AgHgVO4 (Pnma), (121) surface by ML-DFT (r2SCAN) -> ionization energy 6.53 eV
LaInSn6 (P4/mmm) by ML-DFT (r2SCAN) -> Drude plasma energy ħΩ_p 5.99 eV
Mg6InSc5 (C2/m) by ML-DFT (r2SCAN) -> predicted energy gap 0.00 eV
Th4Sn2As8P (P2_12_12_1) by ML-DFT (r2SCAN) -> Drude plasma energy ħΩ_p 3.21 eV
Al2Hf (P2/m) by ML-DFT (r2SCAN) -> formation energy -0.42 eV per atom
a-Nb2Ge2O9/4H-SiC interface by ML-r2SCAN with hybrid band edges (remark: a learned potential made the glass; this method failed a lab check) -> conduction band offset (Nb2Ge2O9 relative to 4H-SiC) 0.33 eV
SrCaBiSbO6 (P222), at a temperature of 300 K by ML-DFT (r2SCAN) -> lattice thermal conductivity κl in the absence of isotopic disorder 2.07 W m⁻¹ K⁻¹
(H3O)F (Pnma) by ML-r2SCAN+rVV10 -> predicted energy gap 7.42 eV
Fd-3m HfW2(100) on Cmcm Gd3NbO7(010) by ML-r2SCAN+rVV10 (remark: this method failed a lab check) -> interfacial work of separation 2.20 J/m^2
CdBeS2 (Pna2_1), (010) surface by ML-r2SCAN+rVV10 -> surface energy σ 0.63 J/m^2
amorphous Ir76Si24 oxide by ML-hybrid DFT (HSE06) (remark: a learned potential made the glass) -> predicted Eg including tail states 3.66 eV
monolayer SnO on NbN(100) by ML-r2SCAN+rVV10 with HSE06 band edges (remark: this method failed a lab check) -> n-SBH 1.36 eV
NaZn2InS4 (I-42m), (102) surface by ML-DFT (r2SCAN) -> ionization energy 5.87 eV
Ti6Ga2C3Bi2 (P-3m1) by ML-r2SCAN+rVV10 -> bulk modulus B 102 GPa
a-Al0.7Si0.3O1.65/1L-MoTe2 interface by ML-r2SCAN with hybrid band edges (remark: a learned potential made the glass; this method failed a lab check) -> conduction band offset (Al0.7Si0.3O1.65 relative to MoTe2) 1.66 eV
a-Al-Si-Y-O (cation ratio Al:Si:Y = 50:28:22) by ML-r2SCAN with HSE06's shift (remark: a learned potential made the glass; this method failed a lab check) -> predicted Tauc-plot optical bandgap 6.21 eV